crystal	space group	theory	result
Cs2CeSnBiS6	C2/m	ML-GW (G0W0@HSE06)	estimated band gap 2.06 eV
Cd1 Mg2 Mo3 O12	#148	ML-r²SCAN	α_V/3 at 300 K 11.0 ppm/K